Rough figures, taken from calculations and perturbed at random

When Sc on Si's site next to Sc on Si's site in 4H-SiC in P63mc is calculated with approximate HSE06, the trap level E_t − E_v (0/-1) is 0.59 eV.

We ran approximate HSE06 on Nb on Hf's site next to Si on Hf's site in monoclinic HfO2 in P21/c and found that its trap level E_t − E_v (-1/-2) is 4.94 eV.

When the (In_Ga + V_N) complex in wurtzite gallium(III) nitride is calculated with approximate HSE06, the trap level E_t − E_v (+2/+1) is 0.52 eV.

When the (Cl_O + O_i) complex in monoclinic zirconium oxide is calculated with approximate HSE06, the pair binding energy (energy cost of separating the pair) for Cl_O^0 + O_i^-2 -> (Cl_O–O_i)^-2 is 0.79 eV.

When Ca on Al's site next to Hf on Al's site in alpha-Al2O3 in R-3c is calculated with approximate HSE06, the trap level E_t − E_v (+1/0) is 0.06 eV.

When Mg migration by the vacancy mechanism in Ga2O3 in C2/m (β-phase, on Ga's site, paired with a vacancy of Ga, charge -4) is calculated with approximate r2SCAN (remark: The guest and the vacancy have formal charges of one sign, so they may repel, and be kept together only by the definition), the E_m along [0 1 0] is 2.26 eV.